Machine-learning estimates, not calculations

Formula  Method  Remark  Work of separation [J/m²]
GaP (111)B (F$\bar{4}$3m)/Xe (111) (Fm$\bar{3}$m) stack  ML-estimated r²SCAN+rVV10  -  0.18
Pm-3m ScPd3(110) on Pm-3n V3Sb(110)  ML-estimated r²SCAN+rVV10  -  4.83
Pnma SrNbO3(100) on Pnma CaSnO3(001)  ML-estimated r²SCAN+rVV10  this method failed a lab check: work of separation  3.11
Zn (10$\bar{1}$0) (P6$_{3}$/mmc)/PbS (111) (Fm$\bar{3}$m) stack  ML-estimated r²SCAN+rVV10  this method failed a lab check: work of separation  0.41